| crystal | space group | functional | hole-band spin splitting [meV] |
|---|---|---|---|
| Ge3H4N2OSe | P2_1/c | ML-r²SCAN + SOC | 0.00 |
| Ba2SbCl | R-3m | ML-r²SCAN + SOC | 0.00 |